Machine-learning estimates, not calculations

SiC in F-43m, vacancy-mediated chromium diffusion, 3C, on Si's site, paired with a vacancy of Si, charge 0 by ML-HSE06 → migration energy 5.79 eV
La2O3, +4 state of Ni_La + V_La complex, hexagonal by ML-predicted HSE06 → rate-limiting migration barrier 2.24 eV
Sc2O3, S on interstitial sites carrying total charge -2, bixbyite by surrogate r2SCAN → long-range migration barrier 1.87 eV
ZrO2 in P42/nmc, interstitial Cr diffusion, tetragonal, charge +2 by ML-predicted r2SCAN → hopping barrier for long-range diffusion 2.06 eV
Al2O3 in C2/m, Cd migration by the vacancy mechanism, θ-phase, on Al's site, paired with a vacancy of Al, charge -4 by ML-estimated r2SCAN → diffusion barrier 2.39 eV
zinc-blende GaAs, mobile interstitial C, q = -2 by estimated r2SCAN → migration barrier 1.03 eV
ZnS in F-43m, N on the S site paired with a S vacancy with charge 0, zinc-blende by ML-predicted HSE06 → rate-limiting migration barrier 2.57 eV
zinc-blende BAs, substitutional Be on the B sublattice diffusing with a B vacancy [-4] by estimated r2SCAN → migration barrier 3.29 eV
BeO in P63mc, diffusing W interstitials, q = +2, wurtzite by ML-estimated r2SCAN → migration energy 2.22 eV